tetragonal Fr2KBrCl6 [I4/mmm, no. 139] by ML-r²SCAN+rVV10 shifted to the HSE06 gap -> ideal PCE at 0.5 μm absorber thickness (direct transitions only) 1 %
monoclinic RbP2 [C2/m, no. 12] by ML-r²SCAN+rVV10 shifted to the HSE06 gap -> ideal PCE at 0.5 μm absorber thickness (direct transitions only) 14 %
triclinic LiMn3CoWO8 [P-1, no. 2] by ML-r²SCAN+U shifted to the HSE06 gap -> ideal PCE at 0.5 μm absorber thickness (direct transitions only) 7 %
RbFeP3O9 [P1] by ML-r²SCAN+U shifted to the HSE06 gap -> ideal PCE at 0.5 μm absorber thickness (direct transitions only) 0 %
orthorhombic AlBiF6 [Amm2, no. 38] by ML-r²SCAN shifted to the HSE06 gap -> ideal PCE at 0.5 μm absorber thickness (direct transitions only) 0 %
orthorhombic BaSc2Te4 [Pnma, no. 62] by ML-r²SCAN shifted to the HSE06 gap + SOC -> ideal PCE at 0.5 μm absorber thickness (direct transitions only) 15 %
rhombohedral Nb3AsV6O24 [R3, no. 146] by ML-r²SCAN shifted to the HSE06 gap -> ideal PCE at 0.5 μm absorber thickness (direct transitions only) 4 %
trigonal Na4Yb4I3Br9 [P312, no. 149] by ML-r²SCAN+rVV10 shifted to the HSE06 gap -> ideal PCE at 0.5 μm absorber thickness (direct transitions only) 3 %